Surrogate-model predictions

m-hafnia, complex of nickel substituting for hafnium and copper in an interstitial position | estimated HSE | Eb for (Ni(Hf)–Cu(i))⁰ formed from Ni(Hf)²⁻ + Cu(i)²⁺ (positive if bound) 1.98 eV
wurtzite GaN (space group P63mc), Ca on Ga's site next to Hf on Ga's site | estimated HSE | Eb for neutral pair from neutral constituents (positive if bound) 3.28 eV
IGZO (space group P2/m), complex of potassium substituting for gallium and scandium substituting for gallium, long-range-ordered alloy | estimated HSE | Eb for Fermi level in the middle of the gap (positive if bound) 0.05 eV
rutile stannic oxide (space group P42/mnm), complex of nitrogen substituting for oxygen and tungsten substituting for tin | surrogate HSE | Eb for Fermi level at the conduction band minimum (positive if bound) 1.07 eV
diamond cubic silicon, complex of a substitutional aluminum dopant and manganese in an interstitial position | ML-HSE | Eb for Fermi level at the conduction band minimum (positive if bound) 0.55 eV
4H-SiC (space group P63mc), Al on C's site next to interstitial N | estimated HSE | Eb for (Al(C)–N(i))⁰ formed from Al(C)⁰ + N(i)⁰ (positive if bound) 1.41 eV
rutile germania (space group P42/mnm), complex of carbon substituting for germanium and a vacancy on the germanium sublattice | estimated HSE | Eb for neutral pair from neutral constituents (positive if bound) 1.11 eV
h-boron nitride, complex of phosphorus substituting for boron and tantalum substituting for boron | ML-HSE | Eb for (P(B)–Ta(B))²⁺ formed from P(B)⁺ + Ta(B)⁺ (positive if bound) 0.7 eV
α-quartz silicon dioxide (space group P3221), complex of copper substituting for silicon and hydrogen in an interstitial position | ML-predicted HSE | Eb for (Cu(Si)–H(i))⁻ formed from Cu(Si)²⁻ + H(i)⁺ (positive if bound) 3.65 eV
monoclinic zirconium dioxide, complex of nitrogen substituting for oxygen and phosphorus substituting for zirconium | ML-HSE | Eb for Fermi level in the middle of the gap (positive if bound) 0.99 eV
B1 magnesia, complex of fluorine in an interstitial position and potassium in an interstitial position | ML-estimated HSE | Eb for (F(i)–K(i))⁰ formed from F(i)⁻ + K(i)⁺ (positive if bound) 0.73 eV
ordered Hf0.5Zr0.5O2 (space group Pc), complex of scandium substituting for zirconium and silicon substituting for hafnium, long-range-ordered alloy | ML-HSE | Eb for Fermi level at the conduction band minimum (positive if bound) -0.14 eV
diamond-cubic germanium, complex of a substitutional sulfur dopant and a substitutional tellurium dopant | ML-estimated HSE | Eb for (S(Ge)–Te(Ge))⁰ formed from S(Ge)⁰ + Te(Ge)²⁺ + 2 e⁻ (positive if bound) 1.67 eV
wurtzite aluminum nitride (space group P63mc), complex of calcium substituting for aluminum and rhenium substituting for aluminum | surrogate HSE | Eb for (Ca(Al)–Re(Al))⁺ formed from Ca(Al)⁻ + Re(Al)²⁺ (positive if bound) 1.16 eV
zincite (zinc(II) oxide), complex of silver substituting for zinc and lutetium substituting for zinc | estimated HSE | Eb for Fermi level in the middle of the gap (positive if bound) 0.55 eV
β-gallium(III) oxide, complex of sodium substituting for gallium and tungsten substituting for gallium | ML-HSE | Eb for Fermi level at the host's own trapped hole's level (positive if bound) 0.35 eV